Estimates from a network trained on simulations for known or invented materials (not first-principles results)

[ML-r²SCAN+rVV10 with HSE06 band edges] Fm-3m Pt(111) on P42/mnm MgH2(100) (remark: this method failed a lab check): electron Schottky barrier = 1.99 eV
[ML-r2SCAN] tetragonal InPO4 [I-4]: me* = 0.57 m₀
[ML-r2SCAN] rhombohedral MnSnCr2Se6 [R3]: predicted energy band gap = 0.00 eV
[ML-r2SCAN] orthorhombic Nb6AlCo7N11 [Pmmn]: ρ(300 K) = 64 μΩ-cm
[ML-r2SCAN] orthorhombic VFeAs2 [Pbcn]: ħω_p = 1.69 eV
[ML-r2SCAN] monoclinic CuNb2V2O11 [Cm]: hole eff. mass = 9.3 m₀
[ML-r²SCAN+rVV10 and HSE06] triclinic C2H10F10Sb2Np2 [P-1]: static dielectric constant κ = 8.7
[ML-r²SCAN+rVV10] F-43m BAs(110) on P-4m2 InGaSb2(100) [zincblende (110)] (remark: this method failed a lab check): W_sep = 0.94 J/m²